{"formula": "ThNI", "sg": "No. 129", "case": "Tm_Th defect, Δμ at the growth limit of lowest defect ΔHf", "xc": "ML-r²SCAN+rVV10 with HSE06 band edges", "remark": "further charges may be stable", "charge-state +1 formation energy (EF at the VB maximum) [eV]": 1.5}
{"formula": "BaGeTeO6", "sg": "P312", "case": "interstitial H, in the growth that favours it most", "xc": "ML-r²SCAN with HSE06 band edges", "remark": "further charges may be stable", "charge-state +1 formation energy (EF at the VB maximum) [eV]": -2.2}
{"formula": "Y₃ONSe₂", "sg": "No. 12", "case": "N_Se defect, Δμ at the growth limit of lowest defect ΔHf", "xc": "ML-r²SCAN with HSE06 band edges", "remark": "further charges may be stable", "charge-state +1 formation energy (EF at the VB maximum) [eV]": 1.9}
{"formula": "SrAcMgTaO6", "sg": "Pc", "case": "Sr vacancy, in the growth that favours it most", "xc": "ML-r²SCAN with HSE06 band edges", "remark": "further charges may be stable", "charge-state +1 formation energy (EF at the VB maximum) [eV]": 3.2}
{"formula": "Ca₂Os₂O₇", "sg": "No. 5", "case": "Cl_O defect, Δμ at the growth limit of lowest defect ΔHf", "xc": "ML-r²SCAN with HSE06 band edges", "remark": "further charges may be stable", "charge-state +1 formation energy (EF at the VB maximum) [eV]": 1.0}
{"formula": "Li₇NbO₆", "sg": "No. 146", "case": "Oᵢ defect, Δμ at the growth limit of lowest defect ΔHf", "xc": "ML-r²SCAN with HSE06 band edges", "remark": "further charges may be stable", "charge-state +1 formation energy (EF at the VB maximum) [eV]": 1.0}
{"formula": "Mg₂CdZnS₄", "sg": "No. 121", "case": "Fe_Zn defect, Δμ at the growth limit of lowest defect ΔHf", "xc": "ML-r²SCAN with HSE06 band edges", "remark": "further charges may be stable", "charge-state +1 formation energy (EF at the VB maximum) [eV]": -1.3}
{"formula": "IrSbS", "sg": "No. 61", "case": "Hᵢ defect, Δμ at the growth limit of lowest defect ΔHf", "xc": "ML-r²SCAN with HSE06 band edges", "remark": "further charges may be stable", "charge-state +1 formation energy (EF at the VB maximum) [eV]": 0.6}
{"formula": "MgZnSi₂N₄", "sg": "No. 122", "case": "N_Si defect, Δμ at the growth limit of lowest defect ΔHf", "xc": "ML-r²SCAN with HSE06 band edges", "remark": "further charges may be stable", "charge-state +1 formation energy (EF at the VB maximum) [eV]": 6.5}
{"formula": "Ba₂SrTeO₆", "sg": "No. 2", "case": "Sc_Sr defect, Δμ at the growth limit of lowest defect ΔHf", "xc": "ML-r²SCAN with HSE06 band edges", "remark": "further charges may be stable", "charge-state +1 formation energy (EF at the VB maximum) [eV]": -2.3}
{"formula": "Cd2ZnS3", "sg": "Cmc21", "case": "Sr on Zn's site, in the growth that favours it most", "xc": "ML-r²SCAN with HSE06 band edges", "remark": "further charges may be stable", "charge-state +1 formation energy (EF at the VB maximum) [eV]": 1.3}
{"formula": "Mg₂VN₃", "sg": "No. 36", "case": "S_N defect, Δμ at the growth limit of lowest defect ΔHf", "xc": "ML-r²SCAN with HSE06 band edges", "remark": "further charges may be stable", "charge-state +1 formation energy (EF at the VB maximum) [eV]": -0.3}
{"formula": "InTe", "sg": "P63/mmc", "case": "F on Te's site, in the growth that favours it most", "xc": "ML-r²SCAN+rVV10 with HSE06 band edges", "remark": "further charges may be stable", "charge-state +1 formation energy (EF at the VB maximum) [eV]": 1.2}
{"formula": "NiAl₂S₄", "sg": "No. 164", "case": "P_S defect, Δμ at the growth limit of lowest defect ΔHf", "xc": "ML-r²SCAN+rVV10 with HSE06 band edges", "remark": "further charges may be stable", "charge-state +1 formation energy (EF at the VB maximum) [eV]": 1.3}
{"formula": "Mg₂Sn₂AsP₃", "sg": "No. 5", "case": "V_Mg defect, Δμ at the growth limit of lowest defect ΔHf", "xc": "ML-r²SCAN with HSE06 band edges", "remark": "further charges may be stable", "charge-state +1 formation energy (EF at the VB maximum) [eV]": 2.0}
{"formula": "SiC", "sg": "No. 186", "case": "B_C defect, Δμ at the growth limit of lowest defect ΔHf", "xc": "ML-r²SCAN with HSE06 band edges", "remark": "further charges may be stable", "charge-state +1 formation energy (EF at the VB maximum) [eV]": 1.8}
{"formula": "BaZn(BO₃)F", "sg": "No. 174", "case": "Hᵢ defect, Δμ at the growth limit of lowest defect ΔHf", "xc": "ML-r²SCAN with HSE06 band edges", "remark": "further charges may be stable", "charge-state +1 formation energy (EF at the VB maximum) [eV]": -1.4}
{"formula": "Sc₂Se₃", "sg": "No. 12", "case": "Zr_Sc defect, Δμ at the growth limit of lowest defect ΔHf", "xc": "ML-r²SCAN with HSE06 band edges", "remark": "further charges may be stable", "charge-state +1 formation energy (EF at the VB maximum) [eV]": -1.1}
{"formula": "Ba3Al2F12", "sg": "Pnnm", "case": "Pt on Al's site, in the growth that favours it most", "xc": "ML-r²SCAN with HSE06 band edges", "remark": "further charges may be stable", "charge-state +1 formation energy (EF at the VB maximum) [eV]": -2.9}
{"formula": "Cd₃ZnSe₄", "sg": "No. 215", "case": "Seᵢ defect, Δμ at the growth limit of lowest defect ΔHf", "xc": "ML-r²SCAN with HSE06 band edges", "remark": "further charges may be stable", "charge-state +1 formation energy (EF at the VB maximum) [eV]": 1.2}
{"formula": "Ba₃InSe₄Br", "sg": "No. 140", "case": "Sn_In defect, Δμ at the growth limit of lowest defect ΔHf", "xc": "ML-r²SCAN+rVV10 with HSE06 band edges", "remark": "further charges may be stable", "charge-state +1 formation energy (EF at the VB maximum) [eV]": -1.4}
{"formula": "Bi₂O₂(SO₄)", "sg": "No. 15", "case": "N_O defect, Δμ at the growth limit of lowest defect ΔHf", "xc": "ML-r²SCAN with HSE06 band edges", "remark": "further charges may be stable", "charge-state +1 formation energy (EF at the VB maximum) [eV]": 3.1}
{"formula": "MgZn₄S₅", "sg": "No. 156", "case": "Hᵢ defect, Δμ at the growth limit of lowest defect ΔHf", "xc": "ML-r²SCAN with HSE06 band edges", "remark": "further charges may be stable", "charge-state +1 formation energy (EF at the VB maximum) [eV]": 0.3}
{"formula": "NaMgP", "sg": "No. 225", "case": "Naᵢ defect, Δμ at the growth limit of lowest defect ΔHf", "xc": "ML-r²SCAN with HSE06 band edges", "remark": "further charges may be stable", "charge-state +1 formation energy (EF at the VB maximum) [eV]": -0.6}
{"formula": "AgSiSeS", "sg": "Cc", "case": "S vacancy, in the growth that favours it most", "xc": "ML-r²SCAN with HSE06 band edges", "remark": "further charges may be stable", "charge-state +1 formation energy (EF at the VB maximum) [eV]": 1.5}
{"formula": "CuAl₃Sb₂Te₂", "sg": "No. 26", "case": "V_Al defect, Δμ at the growth limit of lowest defect ΔHf", "xc": "ML-r²SCAN with HSE06 band edges", "remark": "further charges may be stable", "charge-state +1 formation energy (EF at the VB maximum) [eV]": 2.3}
{"formula": "Cs₃BP₂", "sg": "No. 14", "case": "Bᵢ defect, Δμ at the growth limit of lowest defect ΔHf", "xc": "ML-r²SCAN with HSE06 band edges", "remark": "further charges may be stable", "charge-state +1 formation energy (EF at the VB maximum) [eV]": 1.9}
{"formula": "Ba₃P₂Se₈", "sg": "No. 14", "case": "Hᵢ defect, Δμ at the growth limit of lowest defect ΔHf", "xc": "ML-r²SCAN+rVV10 with HSE06 band edges", "remark": "further charges may be stable", "charge-state +1 formation energy (EF at the VB maximum) [eV]": 0.5}
{"formula": "calcium ferrite-type SrIn₂O₄", "case": "N_O defect, Δμ at the growth limit of lowest defect ΔHf", "xc": "ML-r²SCAN with HSE06 band edges", "remark": "further charges may be stable", "charge-state +1 formation energy (EF at the VB maximum) [eV]": 1.7}
{"formula": "NaZnP", "sg": "No. 129", "case": "Ge_P defect, Δμ at the growth limit of lowest defect ΔHf", "xc": "ML-r²SCAN with HSE06 band edges", "remark": "further charges may be stable", "charge-state +1 formation energy (EF at the VB maximum) [eV]": 1.1}
{"formula": "Ba2GaNbO6", "sg": "Fm-3m", "case": "C on O's site, in the growth that favours it most", "xc": "ML-r²SCAN with HSE06 band edges", "remark": "further charges may be stable", "charge-state +1 formation energy (EF at the VB maximum) [eV]": 2.2}
{"formula": "IrAsO", "sg": "No. 61", "case": "La_O defect, Δμ at the growth limit of lowest defect ΔHf", "xc": "ML-r²SCAN with HSE06 band edges", "remark": "further charges may be stable", "charge-state +1 formation energy (EF at the VB maximum) [eV]": 5.0}